Compound  Space group  System  Functional  Remark  E(0/+1) - E_VBM [eV]
PbTiO4  P2/c, monoclinic  interstitial hydrogen atom  ML-HSE06  further charges may be stable  2.90
SnZr2O6  C2/m  interstitial Sn  ML-HSE06  further charges may be stable  3.77
Ca6SnO8  Fm-3m, cubic  nitrogen-on-oxygen substitution  ML-HSE06  further charges may be stable  1.28
Cs5BiS4O16  C2/c  Bi on Cs's site  ML-HSE06  further charges may be stable  3.76
IrSbSe  P213, cubic  antimony vacancy  ML-HSE06  further charges may be stable  0.71
Ag2CdSiS4  I-42m, tetragonal  cadmium antisite on the silver site  ML-r²SCAN+rVV10 with HSE06 band edges  further charges may be stable  2.05
Ba6ZrNb4O18  P4/mmm, tetragonal  oxygen vacancy  ML-HSE06  further charges may be stable  3.51
ZnTa2O6  Pbcn  N on O's site  ML-r²SCAN with HSE06 band edges  further charges may be stable  1.41
TlTaS3  Pnma  Cl on S's site  ML-HSE06  further charges may be stable  1.06
SrSi7P10  P1, triclinic  interstitial iron atom  ML-HSE06  further charges may be stable  1.05
Ca2MgO3  P-3m1  Ni on Mg's site  ML-HSE06  further charges may be stable  0.77
HgZnS2  Pmn21, orthorhombic  interstitial copper atom  ML-DD-RSH-CAM  further charges may be stable  1.96
o-P2O5  -  chlorine-on-oxygen substitution  ML-r²SCAN with HSE06 band edges  further charges may be stable  4.63
CdZn3Te4  P-43m  Ta on Cd's site  ML-HSE06  further charges may be stable  1.38
La4Si2O7Se3  I41/amd, tetragonal  bromine-on-selenium substitution  ML-HSE06  further charges may be stable  3.30
Ba2Sn  Pnma, orthorhombic  gadolinium-on-tin substitution  ML-r²SCAN with HSE06 band edges  further charges may be stable; 4f levels left out  0.16
SbO(AsO4)  P212121, orthorhombic  gold-on-antimony substitution  ML-r²SCAN with HSE06 band edges  further charges may be stable  1.39
Ca4MnO5  C2/m, monoclinic  oxygen vacancy  ML-HSE06  further charges may be stable  2.75
Ba3Mg2Si2GeSe10  P21/m  Nd on Ba's site  ML-DD-RSH-CAM  further charges may be stable; 4f levels left out  2.62
Hg3ZnS4  P-43m, cubic  interstitial hydrogen atom  ML-DD-RSH-CAM  further charges may be stable  1.30
CaMo3S4  P-1  F on S's site  ML-r²SCAN with HSE06 band edges  further charges may be stable  1.29
gamma-Cu3SbS3  -  sulfur self-interstitial  ML-r²SCAN+rVV10 with HSE06 band edges  further charges may be stable  0.39
Ga2O3  C2/m, monoclinic  germanium-on-gallium substitution  ML-HSE06  further charges may be stable  4.22
Cd4O3S  Pmn21, orthorhombic  chlorine-on-oxygen substitution  ML-HSE06  further charges may be stable  1.16
SrSc2O4  Pnma, orthorhombic  chlorine-on-oxygen substitution  ML-HSE06  further charges may be stable  4.97
CaGa2O4  Pna21, orthorhombic  nickel-on-gallium substitution  ML-r²SCAN with HSE06 band edges  further charges may be stable  1.32
Na4SrP2  R-3m, rhombohedral  sodium self-interstitial  ML-DD-RSH-CAM  further charges may be stable  1.99
ZnSc2S4  Fd-3m  S vacancy  ML-HSE06  further charges may be stable  1.52
SnS  Pnma, orthorhombic  antimony-on-tin substitution  ML-DD-RSH-CAM  further charges may be stable  1.16
Ca3GeO  Pm-3m  As on Ge's site  ML-r²SCAN with HSE06 band edges  further charges may be stable  0.47
NaAu(IO3)4  P1, triclinic  interstitial hydrogen atom  ML-HSE06  further charges may be stable  2.57
Zn2SnO4  Imma, orthorhombic  interstitial lithium atom  ML-HSE06  further charges may be stable  2.83